Estimates only: a machine-learned model predicted what each named method would give, and no value below is a calculation or measurement. Some random noise has been added.

Using ML-predicted r2SCAN+rVV10, we find that the relaxed work of adhesion for Tl (0001) bonded to OsB2 (110) with a sheet density of 3.0e14 C atoms per cm² in between (remark: this method has passed no lab check, and failed one on pairs that react) is 1.6 J m⁻².
The ML-predicted r2SCAN+rVV10 result for the relaxed work of adhesion of CaF2 (111) coated with W (110), with an amount of Cr equivalent to 0.82 ML at the boundary (remark: this method failed a lab check: a work of adhesion's change between two substrates) is 1.1 J m⁻².
The predicted relaxed work of separation for an interface holding 1.1e15 atoms/cm² of N between Al (111) and MoSi2 (101) (remark: not checked against measurements), using ML-predicted DFT-r2SCAN, is 0.5 J m⁻².
ML-predicted DFT-r2SCAN puts the film-substrate work of separation (including relaxation, with the impurity remaining on the surface where it is more stable) for the Co (0001)/ZrSiO4 (100) stack with O impurities at 6.3e14 cm⁻² between the layers (remark: not checked against measurements) at about 0.4 J m⁻².
Note that the ML-predicted DFT-r2SCAN work of separation for an overlayer of In (101) on VN (001) with 8.2e14 atoms/cm² of F at the buried interface (remark: not checked against measurements) is about 0.9 J m⁻².
Based on ML-predicted DFT-r2SCAN, the relaxed separation work for Bi (0001) bonded to Mo-terminated SrMoO3 (001) with an amount of Zr equivalent to 1.00 ML in between (remark: not checked against measurements) is estimated at 2.1 J m⁻².
In ML-predicted r2SCAN+rVV10, the relaxed separation work associated with CuZn (110) bonded to baddeleyite-structured HfO2 (111) with O at a dose of 2.1e14 cm^-2 in between (remark: this method failed a lab check: a work of adhesion's change between two substrates) is 1.4 J m⁻².
With ML-predicted DFT-r2SCAN, the work of separation for the Bi (0001)/V-terminated V2AlC (0001) interface with H at 0.43 monolayer coverage (remark: not checked against measurements) is 1.77 J m⁻².
Using ML-predicted DFT-r2SCAN, we find that the impurity-modified work of separation for the RuAl (110)/bixbyite-structured In2O3 (110) junction incorporating Cl at a dose of 6.9e14 cm^-2 (remark: not checked against measurements) is 0.28 J m⁻².
[ML-predicted DFT-r2SCAN] The relaxed adhesion energy (work per area to split the interface, minimized over which surface keeps the impurity) for the Pt (001)/tetragonal zirconia-structured ZrO2 (001) interface with Mg at an areal density of 12.4 nm^-2 (remark: not checked against measurements) is 1.2 J m⁻².
Entry for the Rh (111)-on-LiNbO3 (11-20) interface carrying C at a dose of 2.4e14 cm^-2 (remark: this method failed a lab check: a work of adhesion's change between two substrates): ML-predicted r2SCAN+rVV10 relaxed work of separation = about 1.0 J m⁻².
